{"formula": "amorphous S89Al11 oxynitride with 14% N", "xc": "ML-r²SCAN", "remark": "a learned potential made the glass", "formation energy [eV atom⁻¹]": -1.94}
{"formula": "amorphous GeAsTeSe (atomic ratio Ge:As:Te:Se = 16:19:18:47)", "xc": "ML-r²SCAN+D3", "remark": "a learned potential made the glass", "formation energy [eV atom⁻¹]": -0.05}
{"formula": "amorphous GeSbSeS (atomic ratio Ge:Sb:Se:S = 17:47:5:31)", "xc": "ML-r²SCAN+D3", "remark": "a learned potential made the glass", "formation energy [eV atom⁻¹]": -0.07}
{"formula": "amorphous Al–Si–Mg–Ti–O (18 at.% Al, 12 at.% Si, 3.8 at.% Mg, 3.8 at.% Ti and 62.4 at.% O)", "xc": "ML-r²SCAN", "remark": "a learned potential made the glass", "formation energy [eV atom⁻¹]": -3.04}
{"formula": "amorphous Si77Mg23 oxide", "xc": "ML-r²SCAN", "remark": "a learned potential made the glass", "formation energy [eV atom⁻¹]": -2.91}
{"formula": "amorphous Al–Sc–Zr–Si–O (28.3 at.% Al, 4.7 at.% Sc, 3.9 at.% Zr, 1.9 at.% Si and 61.2 at.% O)", "xc": "ML-r²SCAN", "remark": "a learned potential made the glass", "formation energy [eV atom⁻¹]": -3.21}
{"formula": "amorphous GeSiAsS (atomic ratio Ge:Si:As:S = 36:7:16:41)", "xc": "ML-r²SCAN+D3", "remark": "a learned potential made the glass", "formation energy [eV atom⁻¹]": -0.17}
{"formula": "amorphous GeSi (atomic ratio Ge:Si = 24:76)", "xc": "ML-r²SCAN+D3", "remark": "a learned potential made the glass", "formation energy [eV atom⁻¹]": -0.46}
{"formula": "amorphous Si–Ta–Ti–O–N (22.8 at.% Si, 8.4 at.% Ta, 3.9 at.% Ti, 46.1 at.% O and 18.8 at.% N)", "xc": "ML-r²SCAN", "remark": "a learned potential made the glass", "formation energy [eV atom⁻¹]": -2.31}
{"formula": "amorphous GeSbS (atomic ratio Ge:Sb:S = 21:14:65)", "xc": "ML-r²SCAN+D3", "remark": "a learned potential made the glass", "formation energy [eV atom⁻¹]": -0.26}
{"formula": "amorphous Se26S74", "xc": "ML-r²SCAN+D3", "remark": "a learned potential made the glass", "formation energy [eV atom⁻¹]": 0.05}
{"formula": "amorphous Se58Y37Al5 oxide", "xc": "ML-r²SCAN", "remark": "a learned potential made the glass", "formation energy [eV atom⁻¹]": -2.32}
{"formula": "amorphous Sb40Al34Ta26 oxide", "xc": "ML-r²SCAN", "remark": "a learned potential made the glass", "formation energy [eV atom⁻¹]": -2.51}
{"formula": "amorphous Si–Y–Ta–O–N (18.9 at.% Si, 12.6 at.% Y, 5.6 at.% Ta, 47.2 at.% O and 15.7 at.% N)", "xc": "ML-r²SCAN", "remark": "a learned potential made the glass", "formation energy [eV atom⁻¹]": -2.71}
{"formula": "amorphous Ti–La–Si–O (15.9 at.% Ti, 12 at.% La, 7.4 at.% Si and 64.7 at.% O)", "xc": "ML-r²SCAN", "remark": "a learned potential made the glass", "formation energy [eV atom⁻¹]": -3.27}
{"formula": "amorphous Ta–Si–Mg–O (14.8 at.% Ta, 11.9 at.% Si, 6.3 at.% Mg and 67.1 at.% O)", "xc": "ML-r²SCAN", "remark": "a learned potential made the glass", "formation energy [eV atom⁻¹]": -2.95}